Surrogate-model predictions

* cubic LaSn₃(100) on cubic Co(100): surrogate r2SCAN+rVV10 ideal work of separation 3.1 J/m²
* cubic Au(100) on cubic InTe(111): surrogate r2SCAN+rVV10 ideal work of separation 1.7 J/m²